Machine-learning estimates, not calculations

R-3 MgPdF6(0001) on P42/mnm ZnF2(101) by surrogate r2SCAN+rVV10 → work of separation 0.3 J/m²
Pm-3m TiIr3(110) on F-43m HoAuSn(110) by surrogate r2SCAN+rVV10 (remark: this method failed a lab check: work of separation) → work of separation 3.7 J/m²
InAs(110) (F-43m) covered by Cu3Au(110) (Pm-3m) by surrogate r2SCAN+rVV10 (remark: this method failed a lab check: work of separation) → work of separation 1.5 J/m²
LaTaO4(100) (P21/c) covered by Pd(110) (Fm-3m) by surrogate r2SCAN+rVV10 (remark: this method failed a lab check: work of separation) → work of separation 1.5 J/m²